Surrogate-model predictions

Within ML-estimated HSE06, Cd<sub>Zr</sub>–Fe<sub>Zr</sub> in zirconium silicate (ZrSiO<sub>4</sub>) (I4<sub>1</sub>/amd) is found to have an association energy ((Cd<sub>Zr</sub>-Fe<sub>Zr</sub>)[+1] from Cd<sub>Zr</sub>[0] + Fe<sub>Zr</sub>[+1], positive if bound) of 0.32 eV.

Fe<sub>Ge</sub>–Sb<sub>Si</sub> in zinc blende SiGe (an ordered alloy) was studied in ML-HSE06, where its association energy (Fermi energy at the valence band edge, positive if bound) equals 0.18 eV.